triclinic F6MnMo2O6S2 [P-1, #2] was studied in ML-hybrid DFT (HSE06), where its optical permittivity ε_opt equals 2.65.

Within ML-DFT (r2SCAN), amorphous nickel-boron-phosphorus (76 at.% Ni, 7 at.% B and 17 at.% P) (remark: a learned potential made the glass) is found to have a mass density (ρ) of 8.06 g/cm^3.

Within ML-DFT (r2SCAN), a neutral In vacancy (V_{In}) in orthorhombic Hf2In3Re [Immm, #71] (In-rich) is found to have a formation energy E_f of 1.64 eV.

Within ML-r2SCAN+rVV10, monoclinic ordered TlSn0.5Ge0.5I1.5Br1.5 [P21/m, #11] is found to have an estimated band gap of 2.13 eV.

Ge0.9Nb0.1O2.05 on GaN was studied in ML-r2SCAN with hybrid band edges (remark: a learned potential made the glass; this method failed a lab check), where its conduction-band offset ΔEc (insulator relative to the semiconductor) equals 1.09 eV.

the TiTe2/MoSi2N4 monolayer junction was studied in ML-r2SCAN+rVV10, where its work per unit area to rigidly separate the interface equals 0.28 J/m².

Within ML-r2SCAN+rVV10, rhombohedral HgS2Sr [R-3m, #166] is found to have a heat of formation of -1.31 eV per atom.

Within ML-DFT (r2SCAN), an amorphous SiO2/HfO2 gate stack with 75% Ag–25% Al oxide dipole layer (remark: a learned potential made the glass; this method failed a lab check; the HfO2 is largely crystalline) is found to have a threshold voltage shift of -0.799 V.

Within ML-hybrid DFT (HSE06), Mg incorporated on the Cu sublattice (Mg_{Cu}) in orthorhombic Cu3NbS2Se2 [Cmm2, #35] (remark: further charges may be stable) is found to have a (+/0) defect level above the top of the valence band of 1.61 eV.

Within ML-r2SCAN+rVV10, a TiN(001)/LiYF4(101) stack (remark: this method failed a lab check) is found to have an ideal work of separation (W_sep) of 0.71 J/m².

Within ML-r2SCAN+rVV10, Sr4AsPBr2 [P2/m] is found to have a heat of formation of -1.85 eV per atom.

a NbRh/6H-SiC(0001) stack was studied in ML-DFT (r2SCAN), where its interface energy per unit area equals 0.73 J/m².

Within ML-DFT (r2SCAN), orthorhombic sodium hydroxide [Cmcm, #63] is found to have a static k value of 6.7.

The (001) facet of tetragonal In7Pd2Sc [I4/mmm, #139] was studied in ML-DFT (r2SCAN), where its surface formation energy equals 0.87 J/m².

a Sr(111)/Zr-terminated ZrB2(0001) stack was studied in ML-r2SCAN+rVV10 (remark: this method failed a lab check), where its ideal work of separation (W_sep) equals 1.81 J/m².

Within ML-r2SCAN+U+rVV10, Te2Mo2Cl3F3 [P-1] (at 300 K) is found to have an isotope-pure lattice thermal conductivity (LTC) of 2.18 W m⁻¹ K⁻¹.

Within ML-DFT (r2SCAN), Zr3Nb2Al3 [Immm] is found to have a plasma frequency of 3.20 eV.

Within an ML model of a dielectric-dependent hybrid+SOC, a PbTiO3/CaTiO3 heterostructure grown on LaAl0.5Ga0.5O3(001) (remark: this method failed a lab check) is found to have an Ec(second layer) - Ec(first layer) of 0.34 eV.

Ca2Y19Sb6Te12 [I4/m] was studied in ML-r2SCAN+rVV10, where its shear modulus G equals 34.8 GPa.

P incorporated on the S sublattice (P_{S}) in cubic AgAsCaS3 [P213, #198] was studied in an ML model of the study of a defect (r2SCAN, against HSE06's band edges) (remark: further charges may be stable), where its energy of formation of the defect with the Fermi energy at the gap centre, in the growth limit that favours it equals 2.71 eV.

P42/mnm TaO2(101) on P-3m1 Hf2N2S(01-11) was studied in ML-r2SCAN+rVV10 (remark: this method failed a lab check), where its separation work equals 1.81 J/m².

Within ML-DFT (r2SCAN), monoclinic Ca8Cu2Pt [Cm, #8] is found to have a plasma frequency of 2.48 eV.

Within ML-r2SCAN+rVV10, non-crystalline Ta-doped SrO (22 cation % Ta) (remark: a learned potential made the glass) is found to have a Young's modulus (Y) of 59 GPa.

trigonal Bi3GaPd12Ta2Ti [P-3m1, #164] was studied in ML-DFT (r2SCAN), where its shear modulus G equals 31.9 GPa.

orthorhombic Fe7Li3Se6Te6 [Ibca, #73] was studied in ML-DFT (r2SCAN), where its shear modulus G equals 10.4 GPa.

tetragonal mercury indium selenide [I-4, #82] was studied in ML-r2SCAN and r2SCAN+rVV10, where its optical permittivity ε_opt equals 7.73.

Within ML-r2SCAN with hybrid band edges, Si0.7Ra0.3O1.03N0.44 on Ge7Sn (remark: a learned potential made the glass; this method failed a lab check) is found to have a conduction-band offset ΔEc (insulator relative to the semiconductor) of 3.28 eV.

Within ML-DFT (r2SCAN), monoclinic Fe4NiPd3 [C2/m, #12] is found to have a plasma frequency of 6.04 eV.

Within ML-DFT (r2SCAN), amorphous SiO2/HfO2 with an oxide layer of 75% Yb and 25% Tm (remark: a learned potential made the glass; this method failed a lab check; the HfO2 is largely crystalline) is found to have a threshold voltage shift of -0.264 V.

Within ML-hybrid DFT (HSE06), GaZrF7 [P21/c] is found to have an estimated band gap of 8.17 eV.

F on S's site in SiS2 [P21/c] (in the growth that favours it most) was studied in ML-r2SCAN with HSE06 band edges (remark: further charges may be stable), where its midgap formation energy equals 1.60 eV.

the C(0001) [P63/mmc]/AlN(0001)A [P63mc] interface, lattice match 2 was studied in ML-r2SCAN+rVV10 with HSE06 band edges (remark: this method failed a lab check), where its electron barrier height equals 2.90 eV.